Surrogate-model predictions

{"formula": "Ni3N(0001) (P6_322) on a TiB2(10-11) (P6/mmm) substrate", "xc": "ML-estimated r²SCAN+rVV10", "W_sep [J m⁻²]": 4.54}
{"formula": "rock salt-type TiC(001) covered by Sb(0001)", "xc": "ML-estimated r²SCAN+rVV10", "remark": "this method has passed no lab check, and failed one on pairs that react", "W_sep [J m⁻²]": 0.7}
{"formula": "TiAl3(112) (I4/mmm) on a VRh3(110) (Pm-3m) substrate", "xc": "ML-estimated r²SCAN+rVV10", "W_sep [J m⁻²]": 4.4}
{"formula": "BaSnO3(100) (Pm-3m) on a Cu2HgSiTe4(001) (I-42m) substrate", "xc": "ML-estimated r²SCAN+rVV10", "W_sep [J m⁻²]": 1.03}